Estimates, from a fitted model

Table. ML-estimated work function [eV].
SrGeS2 | 4.30